crystal & symmetry & system & method & remark & result \\
\hline
luzonite-type Ga3InAs4 & - & As vacancy defect & ML-r2SCAN with HSE06 band edges & further charges may be stable & transition level above valence band (+1/0) 0.7 eV \\
Ca3SiO & Imma & O on Si's site & ML-r2SCAN with HSE06 band edges & further charges may be stable & transition level above valence band (+1/0) 0.3 eV \\
Ga2NbSi & I-4m2 & - & ML-r2SCAN & - & shear modulus 93 GPa \\
lanthanum metaborate & P63 & (10-10) slab & ML-r2SCAN & - & ionization potential 7.0 eV \\
MgLaAlMoO6 & P4/nmm & - & ML-HSE06 & - & formation energy -2.8 eV per atom \\
CdO (100) (Fm-3m) on MgBr2 (0001) (P-3m1) & - & - & ML-r2SCAN+rVV10 & this method failed a lab check & work of separation 0.3 J/m² \\
amorphous Si0.8Hf0.2O1.22N0.52 on Ge & - & - & ML-r2SCAN with hybrid band edges & a learned potential made the glass; this method failed a lab check & electron barrier 3.3 eV \\
non-crystalline hafnium oxynitride (N/(N+O) = 0.59) & - & - & ML-r2SCAN & a learned potential made the glass & static dielectric constant 26 \\